Predictions of a model fitted to DFT for real and hypothetical materials.

[ML-DFT (r2SCAN)] orthorhombic CuAlMn2Y4 (space group Amm2, #38): d(log moment)/d(log volume) = 0.51
[ML-DFT (r2SCAN)] orthorhombic AgMn3 (space group Pmmn, #59): d(log moment)/d(log volume) = 0.45
[ML-DFT (r2SCAN)] monoclinic Mn3Te2Se2 (space group C2/m, #12): d(log moment)/d(log volume) = 0.36
[ML-r2SCAN+U] orthorhombic VAl3La2O10 (space group C222, #21): d(log moment)/d(log volume) = 0.28
[ML-r2SCAN+rVV10] C3H10Mn2N2Te2 (space group Cmc21): d(log moment)/d(log volume) = 0.09
[ML-r2SCAN+U] cubic SnCoFe2Cr4O11 (space group F-43m, #216): d(log moment)/d(log volume) = 0.24
[ML-DFT (r2SCAN)] FeNi8Ge2 (space group Immm): d(log moment)/d(log volume) = 0.70
[ML-DFT (r2SCAN)] hexagonal PtNb2Re6 (space group P-62m, #189): d(log moment)/d(log volume) = 7.27
[ML-r2SCAN+U] cubic Sc2Ce2O7 (space group Fd-3m, #227): d(log moment)/d(log volume) = 0.40
[ML-DFT (r2SCAN)] hexagonal Zn3Fe2Y (space group P6/mmm, #191): d(log moment)/d(log volume) = 0.69
[ML-DFT (r2SCAN)] orthorhombic GaCu2NdBa2O7 (space group Ima2, #46) (remark: 4f moments left out): d(log moment)/d(log volume) = 0.22
[ML-DFT (r2SCAN)] tetragonal PtOs2V (space group P4/mmm, #123): d(log moment)/d(log volume) = 7.90
[ML-DFT (r2SCAN)] orthorhombic Al12GaMn (space group Amm2, #38): d(log moment)/d(log volume) = 5.31
[ML-r2SCAN+U] cubic MoYF6 (space group Fm-3m, #225): d(log moment)/d(log volume) = 0.04
[ML-DFT (r2SCAN)] MoPd6Rh (space group P4/mmm): d(log moment)/d(log volume) = 3.57
[ML-DFT (r2SCAN)] tetragonal Se2MnIrAs2O2 (space group P-4m2, #115): d(log moment)/d(log volume) = 0.35
[ML-DFT (r2SCAN)] tetragonal Fe2Ga3In6Ti28Zr (space group P4mm, #99): d(log moment)/d(log volume) = 3.82
[ML-DFT (r2SCAN)] Sc4CoTc (space group P4/mmm): d(log moment)/d(log volume) = 1.05
[ML-DFT (r2SCAN)] trigonal Cu2Ra2BF11 (space group P32, #145): d(log moment)/d(log volume) = 0.01
[ML-r2SCAN+U] monoclinic CeCsP4O12 (space group P21, #4): d(log moment)/d(log volume) = 0.01
[ML-DFT (r2SCAN)] rhombohedral Pd4MnMg2Sb (space group R-3m, #166): d(log moment)/d(log volume) = 0.23
[ML-DFT (r2SCAN)] orthorhombic Pd8Sn7GaV48 (space group Cmce, #64): d(log moment)/d(log volume) = 7.55
[ML-DFT (r2SCAN)] Y5Ba4Cu (space group P4/mmm): d(log moment)/d(log volume) = 0.34
[ML-DFT (r2SCAN)] cubic PdV6Sb (space group Pm-3, #200): d(log moment)/d(log volume) = 3.98
[ML-DFT (r2SCAN)] tetragonal HfMnN2 (space group I41/amd, #141): d(log moment)/d(log volume) = 0.33
[ML-DFT (r2SCAN)] Mn2Co3NiSn2 (space group P-4m2): d(log moment)/d(log volume) = 0.50
[ML-DFT (r2SCAN)] tetragonal NiVBaAs2 (space group I-4m2, #119): d(log moment)/d(log volume) = 1.05
[ML-r2SCAN+U+rVV10] rhombohedral CrGaF6 (space group R-3, #148): d(log moment)/d(log volume) = 0.01
[ML-r2SCAN+U] triclinic Fe8O21 (space group P-1, #2): d(log moment)/d(log volume) = 0.15
[ML-DFT (r2SCAN)] rhombohedral Cr3V3Si2 (space group R32, #155): d(log moment)/d(log volume) = 10.41
[ML-r2SCAN+U] orthorhombic CrAu2PtO6 (space group Cmmm, #65): d(log moment)/d(log volume) = 0.43
[ML-DFT (r2SCAN)] orthorhombic Zn2Ir3Mn (space group Cmmm, #65): d(log moment)/d(log volume) = 0.79